{"compound": "TlCrWO6", "space_group": "P312", "method": "ML-r2SCAN meta-GGA", "electron mass (along c) [m_e]": 0.79}
{"compound": "FrLiTl2P2", "space_group": "P-3m1", "method": "ML-r²SCAN+rVV10", "electron mass (along c) [m_e]": 0.36}
{"compound": "Al2CO", "space_group": "P6_3mc", "method": "ML-r²SCAN+rVV10", "electron mass (along c) [m_e]": 0.38}
{"compound": "CaMo(BO3)2", "space_group": "R-3", "method": "ML-r²SCAN+U", "electron mass (along c) [m_e]": 9.3}
{"compound": "LiAl4O5(OH)3", "space_group": "C2/m", "method": "ML-r2SCAN meta-GGA", "electron mass (along c) [m_e]": 0.48}
{"compound": "AgInSnTe4", "space_group": "I-4", "method": "ML-r²SCAN+rVV10", "electron mass (along c) [m_e]": 0.38}
{"compound": "NaHoF4", "space_group": "P4/nbm", "method": "ML-r2SCAN meta-GGA", "electron mass (along c) [m_e]": 0.58}
{"compound": "RaBrF", "space_group": "P4/nmm", "method": "ML-r2SCAN meta-GGA", "electron mass (along c) [m_e]": 0.60}
{"compound": "Cu3Cr2O9", "space_group": "Pnma", "method": "ML-r2SCAN meta-GGA", "electron mass (along c) [m_e]": 9.2}
{"compound": "Mg2ZnAs2", "space_group": "I4_1/acd", "method": "ML-r²SCAN+rVV10", "electron mass (along c) [m_e]": 0.34}
{"compound": "MgCa2As2", "space_group": "P-3m1", "method": "ML-r²SCAN+rVV10", "electron mass (along c) [m_e]": 0.65}
{"compound": "Sr2CaTi3O9", "space_group": "P4/mmm", "method": "ML-r2SCAN meta-GGA", "electron mass (along c) [m_e]": 0.74}
{"compound": "Rb9Dy3Si6GeO23", "space_group": "P2_1/m", "method": "ML-r2SCAN meta-GGA", "electron mass (along c) [m_e]": 0.50}
{"compound": "CsRbP2Pd2S8", "space_group": "I4/mcm", "method": "ML-r²SCAN+rVV10", "electron mass (along c) [m_e]": 0.52}
{"compound": "Zn2AlSb(OH)12", "space_group": "P-3", "method": "ML-r²SCAN+rVV10", "electron mass (along c) [m_e]": 0.49}
{"compound": "BaLa2B2O7", "space_group": "P42/mnm", "method": "ML-r2SCAN meta-GGA", "electron mass (along c) [m_e]": 2.27}
{"compound": "SrZrSi4O11", "space_group": "Pna2_1", "method": "ML-r2SCAN meta-GGA", "electron mass (along c) [m_e]": 1.81}
{"compound": "Sr4Nb2O9", "space_group": "P6_3/m", "method": "ML-r2SCAN meta-GGA", "electron mass (along c) [m_e]": 2.36}
{"compound": "RbLi2Mg2F7", "space_group": "I4/mmm", "method": "ML-r2SCAN meta-GGA", "electron mass (along c) [m_e]": 0.62}
{"compound": "Na2Ca(SO4)2", "space_group": "R-3m", "method": "ML-r2SCAN meta-GGA", "electron mass (along c) [m_e]": 0.58}
{"compound": "Se13H10BF2As3", "space_group": "Cc", "method": "ML-r²SCAN+rVV10", "electron mass (along c) [m_e]": 1.28}
{"compound": "GaNi4BS2O13", "space_group": "P21/m", "method": "ML-r²SCAN+U", "electron mass (along c) [m_e]": 13.3}
{"compound": "K2LiAl3H12", "space_group": "R-3m", "method": "ML-r2SCAN meta-GGA", "electron mass (along c) [m_e]": 0.63}
{"compound": "Rb2LuGaF8", "space_group": "C2/c", "method": "ML-r2SCAN meta-GGA", "electron mass (along c) [m_e]": 0.56}
{"compound": "Cs2Na4Sn3Ge2O11", "space_group": "P-3m1", "method": "ML-r2SCAN meta-GGA", "electron mass (along c) [m_e]": 0.82}
{"compound": "paralstonite BaCa(CO3)2", "method": "ML-r2SCAN meta-GGA", "electron mass (along c) [m_e]": 1.36}
{"compound": "Mg2ZnF6", "space_group": "Cmmm", "method": "ML-r2SCAN meta-GGA", "electron mass (along c) [m_e]": 0.51}
{"compound": "EuAlW2O9", "space_group": "Pnma", "method": "ML-r2SCAN meta-GGA", "electron mass (along c) [m_e]": 18.7}
{"compound": "Rb2CoAs2", "space_group": "Cmcm", "method": "ML-r²SCAN+rVV10", "electron mass (along c) [m_e]": 0.95}
{"compound": "Li2Zn6O7", "space_group": "P4_2/m", "method": "ML-r2SCAN meta-GGA", "electron mass (along c) [m_e]": 0.29}
{"compound": "LaTeF", "space_group": "P6_3/mmc", "method": "ML-r²SCAN+rVV10", "electron mass (along c) [m_e]": 0.35}
{"compound": "Al2VS4", "space_group": "C2/m", "method": "ML-r2SCAN meta-GGA", "electron mass (along c) [m_e]": 1.10}